* hexagonal ZrDyB4 (P6/mmm, no. 191): ML-r2SCAN (remark: 4f levels left out) estimated electronic band gap 0.0 eV
* Li7ZrAl7Si8 (F-43m): ML-r2SCAN estimated electronic band gap 0.1 eV